Estimates for ideal, clean interfaces

At the ML-r²SCAN+rVV10 level, a VIr₃ (110)/LaTaO₄ (100) junction (remark: this method failed a lab check: work of separation) shows a work of separation per unit area of 2 J/m².
According to ML-r²SCAN+rVV10, a Ge (111)/Ca₃GeO (110) junction has a work of separation per unit area of 2 J/m².
According to ML-r²SCAN+rVV10, a TbMg (110)/RbNdO₂ (10-14) junction (remark: this method failed a lab check: work of separation) has a work of separation per unit area of 0.8 J/m².
At the ML-r²SCAN+rVV10 level, a Ti₂AlN (0001)/V₃B₄ (001) junction shows a work of separation per unit area of 4.8 J/m².
At the ML-r²SCAN+rVV10 level, a Tm (0001)/Co₂Al₉ (011) junction shows a work of separation per unit area of 3.2 J/m².
At the ML-r²SCAN+rVV10 level, a PdGa (100)/Na (111) junction shows a work of separation per unit area of 1.4 J/m².
At the ML-r²SCAN+rVV10 level, a LiPd (10-10)/Ru (10-10) junction shows a work of separation per unit area of 4.2 J/m².
At the ML-r²SCAN+rVV10 level, a PdCu₃ (111)/Cu (100) junction shows a work of separation per unit area of 3.4 J/m².
According to ML-r²SCAN+rVV10, a Mg (10-10)/Sn (110) junction has a work of separation per unit area of 1.3 J/m².
At the ML-r²SCAN+rVV10 level, R-3m PtTe(0001) on Pmmn Cu3Ge(100) shows a work of separation per unit area of 1.1 J/m².
At the ML-r²SCAN+rVV10 level, a Fe (100)/CoSn₂ (110) junction shows a work of separation per unit area of 2.6 J/m².
At the ML-r²SCAN+rVV10 level, La (001)/Mo₂B (101) (CuAl2 type) (remark: this method has passed no lab check, and failed one on pairs that react) shows an interface separation energy of 3.2 J/m².